Machine-learning estimates, not calculations

{"compound": "wurtzite GaN", "system": "Ag interstitial with charge +1", "method": "ML-HSE06", "diffusion barrier [eV]": 0.81}